Neural-network predictions.

* Ca3HgZnAs2S2 (space group P21/c): ML-HSE06 estimated band gap 1.47 eV
* ZrO3 (space group P21/m): ML-QSGW estimated band gap 6.74 eV
* cubic Cd$_6$Be$_2$SeS$_7$ (space group I2$_1$3, #199): ML-G0W0 with spin-orbit coupling estimated band gap 2.90 eV
* Ra6Sn2OS (space group Fm-3m): ML-HSE06 estimated band gap 0.12 eV
* monoclinic YInS$_2$ (space group C2/c, #15): ML-HSE06 estimated band gap 1.39 eV
* triclinic GaRb$_7$P$_8$O$_{24}$ (space group P1, #1): ML-HSE06 estimated band gap 6.33 eV
* hexagonal potassium hexafluorochromate(IV): ML-HSE06 estimated band gap 3.16 eV
* triclinic C$_8$H$_{13}$CuN$_5$O$_7$ (space group P$\bar{1}$, #2): ML-HSE06 estimated band gap 4.00 eV
* monoclinic RuAlHg$_6$La$_8$Te$_{16}$ (space group Cm, #8): ML-HSE06 estimated band gap 0.85 eV
* TlAc3O6 (space group Ia-3): ML-HSE06 estimated band gap 1.92 eV
* monoclinic ZnMg$_2$LiBaSb$_3$ (space group Cm, #8): ML-GW (G₀W₀@r²SCAN) estimated band gap 1.16 eV
* orthorhombic MgSrH$_8$S$_4$I$_4$ (space group Imma, #74): ML-HSE06 estimated band gap 4.45 eV